Crystal & Functional & Remark & Electron Schottky barrier [eV] \\
\hline
AlGaAs$_{2}$(110) covered by CoSb & ML-r2SCAN with HSE06 band edges & this method failed a lab check & 0.96 \\